# Estimates from a network trained on simulations for real and hypothetical materials

ML-r²SCANh predicts that Mg6Zn9Te10S5 (I-4) has a high-frequency relative permittivity of 5.75.
ML-DFT-r2SCAN predicts that tristrontium tungstate (P21/c) has a high-frequency relative permittivity of 3.93.
ML-DFT-HSE06 predicts that Lu4Y4GaAl7O24 (P-1) has a high-frequency relative permittivity of 3.68.
ML-DFT-HSE06 gives Ca2MoO4 (I41/acd) a high-frequency relative permittivity of 4.56.
ML-DFT-r2SCAN gives B5As3S3 (Pna21) an electronic contribution to the dielectric constant from r2SCAN of 8.0.
ML-PBEsol+U predicts that BaTm2NiO5 (Pnma) has a high-frequency relative permittivity of 4.86.
ML-r²SCAN and r²SCAN+rVV10 predicts that vanadium(V) oxyfluoride (P21/c) has a high-frequency relative permittivity of 2.66.
ML-DFT-r2SCAN predicts that ErPdW2O8 (P-1) has a high-frequency relative permittivity of 5.88.